Surrogate-model predictions

Fm-3m Ir(110) on Pnma SnS(100) / estimated r2SCAN+rVV10 (remark: this method failed a lab check: work of separation) / ideal work of separation: 2.47 J m⁻²
Ag2O(100) on RuSi(100) / estimated r2SCAN+rVV10 / ideal work of separation: 3.31 J m⁻²
Ti6O(0001) on TaRu(110) / estimated r2SCAN+rVV10 / ideal work of separation: 4.91 J m⁻²
TaIr3(100) on Ba3P4(110) / estimated r2SCAN+rVV10 (remark: this method failed a lab check: work of separation) / ideal work of separation: 2.7 J m⁻²
P4/mmm FePt(001) on Cmcm Zr3AlN(010) / estimated r2SCAN+rVV10 / ideal work of separation: 4.62 J m⁻²
ZnGeP2(100) on ZnO(11-20) / estimated r2SCAN+rVV10 / ideal work of separation: 1.47 J m⁻²
Ti2O(0001) on ZrGe2(010) / estimated r2SCAN+rVV10 / ideal work of separation: 4.7 J m⁻²
V2AlC(10-10) on WSi2(101) / estimated r2SCAN+rVV10 / ideal work of separation: 2.17 J m⁻²
Pa(101) on AgTaF6(001) / estimated r2SCAN+rVV10 (remark: this method failed a lab check: work of separation) / ideal work of separation: 1.79 J m⁻²
BeO(11-20) on RbLaSe2(10-14) / estimated r2SCAN+rVV10 / ideal work of separation: 0.42 J m⁻²
Zr(0001) on PdAs2(110) / estimated r2SCAN+rVV10 / ideal work of separation: 3.42 J m⁻²
CoGe(001) on LaRh(010) / estimated r2SCAN+rVV10 / ideal work of separation: 2.69 J m⁻²
Co2Si(001) on BiOF(001) / estimated r2SCAN+rVV10 (remark: this method failed a lab check: work of separation) / ideal work of separation: 0.85 J m⁻²
Pm-3m HoRh(111) on I-42m Ag2BaGeS4(110) / estimated r2SCAN+rVV10 (remark: this method failed a lab check: work of separation) / ideal work of separation: 2.39 J m⁻²
Tb(10-10) on AlInN2(100) [wurtzite (11-20)] / estimated r2SCAN+rVV10 (remark: this method failed a lab check: work of separation) / ideal work of separation: 3.07 J m⁻²
CoSn2(101) on Pd3S(001) / estimated r2SCAN+rVV10 / ideal work of separation: 2.42 J m⁻²
Pt(111) on ZnSe(111)A / estimated r2SCAN+rVV10 (remark: this method failed a lab check: work of separation) / ideal work of separation: 1.42 J m⁻²
Sc3InN(110) on Li(100) / estimated r2SCAN+rVV10 / ideal work of separation: 1.55 J m⁻²
Cmcm CsCuO(010) on C2/c GdNbO4(110) / estimated r2SCAN+rVV10 / ideal work of separation: 1.37 J m⁻²
orthorhombic CsPbBr3(010) on RbI(100) / estimated r2SCAN+rVV10 / ideal work of separation: 0.28 J m⁻²
YCu5(0001) on TaSi2(0001) / estimated r2SCAN+rVV10 / ideal work of separation: 4.37 J m⁻²
MgTe(10-10) on MoSe2(0001) / estimated r2SCAN+rVV10 / ideal work of separation: 0.25 J m⁻²
rutile-type ZnF2(110)/Pb(001) interface / estimated r2SCAN+rVV10 (remark: this method failed a lab check: a work of adhesion's change between two substrates) / ideal work of separation: 0.44 J m⁻²
Li(110) on MgO(100) / estimated r2SCAN+rVV10 (remark: this method failed a lab check: work of separation) / ideal work of separation: 0.77 J m⁻²
Fm-3m YB12(100) on Fd-3m Bi2Ru2O7(100) / estimated r2SCAN+rVV10 / ideal work of separation: 3.25 J m⁻²
CuAu3(100) on Ti(10-10) / estimated r2SCAN+rVV10 / ideal work of separation: 4.09 J m⁻²
PrMg2(111) on BaCO3(100) / estimated r2SCAN+rVV10 (remark: this method failed a lab check: work of separation) / ideal work of separation: 0.85 J m⁻²
P6/mmm FeSn(0001) on P63/mmc BaAgSb(10-10) / estimated r2SCAN+rVV10 (remark: this method failed a lab check: work of separation) / ideal work of separation: 1.21 J m⁻²
Pb(001) on N-ended Ta2N(0001) (ε-Fe2N structure) / estimated r2SCAN+rVV10 (remark: this method has passed no lab check, and failed one on pairs that react) / ideal work of separation: 0.8 J m⁻²
Nb3Ge(110) on Rb2PbCl6(110) / estimated r2SCAN+rVV10 (remark: this method failed a lab check: work of separation) / ideal work of separation: 2.54 J m⁻²
TiH2(101) on LaRu2(110) / estimated r2SCAN+rVV10 / ideal work of separation: 2.98 J m⁻²
Pnma NaMgF3(001) on Fd-3m La2Hf2O7(110) / estimated r2SCAN+rVV10 / ideal work of separation: 0.83 J m⁻²